Learned estimates of DFT results for known or invented materials (not calculations)

Q: What does ML-DFT (r2SCAN) give for Mg4GeS6 [Cc]?
A: The electronic permittivity by r2SCAN is 4.38.

Q: What does ML-DFT (r2SCAN) give for RbAu2AsO4 [I-42d]?
A: The electronic permittivity is 3.55.

Q: What does ML-HSEsol give for CsSc₂SbTe₂ [P-3m1]?
A: The electronic permittivity is 9.3.

Task: estimate the ML-DFT (r2SCAN) result for Ac3Lu3ScBiO12 [C2/c].
Answer: electronic permittivity by r2SCAN 4.64

Task: estimate the ML-r²SCAN0 result for PrTlMoWO₈ [P2₁].
Answer: electronic permittivity 3.43

Q: What does ML-DFT (r2SCAN) give for argyrodite Li₆O(PO₄)Cl?
A: The electronic permittivity is 2.57.

Q: What does ML-r²SCAN+rVV10 and PBEsol+U give for Na₆Ba₂SrTe₆ [P-3m1]?
A: The electronic permittivity is 5.11.

Task: estimate the ML-hybrid DFT (HSE06) result for Ca₂LaTaO₆ [R-3].
Answer: electronic permittivity 3.79

Q: What does ML-hybrid DFT (HSE06) give for Sr₂MgB₃Ge₃O₉N₃ [R3]?
A: The electronic permittivity is 3.02.

Q: What does ML-HSE06, on the structure from r²SCANh give for SrIr2O4 [Pnma]?
A: The electronic permittivity in HSE06 is 6.37.

Q: What does ML-DFT (r2SCAN) give for Ba₂ZnTeO₆ [R-3m]?
A: The electronic permittivity by r2SCAN is 3.94.

Q: What does ML-hybrid DFT (HSE06) give for PbNiTeO6 [P-31c]?
A: The electronic permittivity is 4.77.

Q: What does ML-HSEsol give for SrAl₄O₇ [P6₃/m]?
A: The electronic permittivity is 2.87.

Task: estimate the ML-DFT (r2SCAN) result for RbAsS₆ [Pc].
Answer: electronic permittivity 4.35

Task: estimate the ML-DFT (r2SCAN) result for CsF₃ [P1].
Answer: electronic permittivity 2.49

Task: estimate the ML-hybrid DFT (HSE06) result for Hf3TiGe4Te8O4 [P21].
Answer: electronic permittivity 12.4

Q: What does ML-DFT (r2SCAN) give for Gd₇GaMo₁₂O₄₈ [Cm]?
A: The electronic permittivity is 3.19.

Task: estimate the ML-r²SCAN and r²SCAN+rVV10 result for K₃Ag₃As₂ [R-3m].
Answer: electronic permittivity 7.64

Task: estimate the ML-hybrid DFT (HSE06) result for Na₂InVF₈ [Cmmm].
Answer: electronic permittivity 2.07

Q: What does ML-DFT (r2SCAN) give for SnZr2O5 [Cmcm]?
A: The electronic permittivity by r2SCAN is 4.70.

Task: estimate the ML-DFT (r2SCAN) result for BaGa₂Hf₂O₈ [C2/c].
Answer: electronic permittivity 3.56

Task: estimate the ML-hybrid DFT (HSE06) result for Ga₆(BO₃)₅F₃ [P6₃/m].
Answer: electronic permittivity 2.91

Q: What does ML-DFT (r2SCAN) give for SrBaGe [Pnma]?
A: The electronic permittivity is 15.2.

Q: What does ML-DFT (r2SCAN) give for K₃TlNp₂S₆ [C2/m]?
A: The electronic permittivity by r2SCAN is 6.03.

Task: estimate the ML-DFT (r2SCAN) result for CdSn₃B₁₂O₂₂ [C2/c].
Answer: electronic permittivity by r2SCAN 3.12

Task: estimate the ML-hybrid DFT (HSE06) result for Mn₂Al₂V₅O₁₆ [P2₁/c].
Answer: electronic permittivity 5.07

Task: estimate the ML-hybrid DFT (HSE06) result for YSbSe3 [Cmc21].
Answer: electronic permittivity 9.1

Task: estimate the ML-r²SCAN and r²SCAN+rVV10 result for Ca₃SeS₂ [Immm].
Answer: electronic permittivity 4.76

Task: estimate the ML-DFT (r2SCAN) result for CsKAs [R-3m].
Answer: electronic permittivity 6.12

Task: estimate the ML-hybrid DFT (HSE06) result for MnSr₂F₆ [P4₂/mnm].
Answer: electronic permittivity 2.00

Q: What does ML-hybrid DFT (HSE06) give for BeLa₂CoS₅ [I4/mcm]?
A: The electronic permittivity is 6.79.

Q: What does ML-hybrid DFT (HSE06) give for MgZn₂CdS₄ [P-3]?
A: The electronic permittivity is 4.77.